Rough figures, taken from calculations and perturbed at random

Compound & Symmetry & Case & Method & Remark & Result \\
\hline
hafnium zirconate (HfZrO$_4$) & Pc & W–vacancy defect pair (W$_{Hf}$–V$_{Zr}$), an ordered alloy & approximate HSE & some electrons of W_Hf–v_Zr(-7) may be the host's own; W_Hf–v_Zr(-7) may not be converged; a level of W_Hf–v_Zr may be missing & transition level above valence band (-4/-7) 5.42 eV \\
beta-trisilicon tetranitride & P6$_3$/m & C atom occupying a Si lattice site & approximate HSE & C_Si(-4) can rearrange into a lower defect; some electrons of C_Si(-4) may be the host's own; C_Si(-4) may not be converged & transition level above valence band (-2/-4) 5.68 eV \\